Approximate values from a learned model for real and hypothetical materials.

[ML-DFT (r2SCAN)] Sn5NbNa2 (space group I4/mmm): resistivity times mean free path along best axis = 16.1 ×10⁻¹⁶ Ω m²
[ML-DFT (r2SCAN)] ScMnCoP2 (space group I-4m2): resistivity times mean free path along best axis = 11.0 ×10⁻¹⁶ Ω m²
[ML-DFT (r2SCAN)] La9Ni3Sn7Ge9Pd7 (space group P-62m): resistivity times mean free path along best axis = 20.7 ×10⁻¹⁶ Ω m²
[ML-DFT (r2SCAN)] Sr2Zn6As5 (space group I4/mmm): resistivity times mean free path along best axis = 28.0 ×10⁻¹⁶ Ω m²
[ML-DFT (r2SCAN)] K2Ga6Mg (space group C2/m): resistivity times mean free path along best axis = 17.9 ×10⁻¹⁶ Ω m²
[ML-DFT (r2SCAN)] CaAg6Ge2 (space group P4/mmm): resistivity times mean free path along best axis = 14.1 ×10⁻¹⁶ Ω m²
[ML-DFT (r2SCAN)] YTa2Ga4 (space group Ibam): resistivity times mean free path along best axis = 17.0 ×10⁻¹⁶ Ω m²
[ML-DFT (r2SCAN)] SrIn2 (space group I4/mcm): resistivity times mean free path along best axis = 27.5 ×10⁻¹⁶ Ω m²